Zn5TeS4 (space group #82) / ML-HSE / predicted band gap 2.86 eV
Si1−xGex (x = 0.375)/ZnSe heterojunction, (001) orientation, at the in-plane lattice constant of Si0.125Ge0.875 / ML-HSE06 + SOC (remark: this method failed a lab check) / E_v(Si0.625Ge0.375) - E_v(ZnSe) 1.03 eV
KCaTlReAuO7 (space group Cmcm) / ML-HSE / predicted band gap 2.45 eV
Ni5Fe4 (space group #139) / ML-GGA-PBEsol / bulk resistivity at room temperature 2.68 μΩ-cm
cubic BaS(100)/trigonal Ge3N4(10-10) heterojunction / ML-r2SCAN+rVV10 with HSE06 band edges / E_v(BaS) - E_v(Ge3N4) 0.22 eV
crystalline TaTiN2 on amorphous HfO2 with 2 O/nm² between them / ML-r²SCAN (remark: a learned potential made the glass; this method failed a lab check) / WF_eff 4.17 eV
AgBO2 (space group P21/c), interstitial B / ML-DD-RSH-CAM (remark: further charges may be stable) / ε(+/0) − E_v 3.09 eV
P9H6Cd2Cl3N7 (space group #2) / ML-r2SCAN+rVV10 / electron effective mass m* 6.0 m₀
Al0.5Zr0.21P0.16B0.13O1.765 glass / ML-r²SCAN (remark: a learned potential made the glass) / zero-frequency dielectric constant 9.0
interface between Cr3Ta and a-HfSiO4 / ML-r²SCAN (remark: a learned potential made the glass; this method failed a lab check) / WF_eff 4.16 eV
SnGa2Sr3S8 (space group #164) / ML-r²SCAN / formation enthalpy -1.39 eV/atom
CuLa4Sr2P3S4 (space group #123) / ML-HSE / predicted band gap 0.33 eV